Within ML-r2SCAN+rVV10, melt-quenched amorphous Si–Ta–O–N (20.3 at.% Si, 12.5 at.% Ta, 57.8 at.% O and 9.4 at.% N) (remark: a learned potential made the glass) is found to have an avg. CN of cations of 4.45. Within ML-r2SCAN+rVV10, melt-quenched amorphous Zr–Al–La–O (17.5 at.% Zr, 10.2 at.% Al, 8.8 at.% La and 63.5 at.% O) (remark: a learned potential made the glass) is found to have an avg. CN of cations of 6.06.